Surrogate-model predictions for materials that may not exist (not simulated directly).

Y2Cu2Al [Immm] was studied in ML-DFT-r2SCAN, where its average interband dielectric loss factor ε″ over the 800–2500 nm band equals 41.3.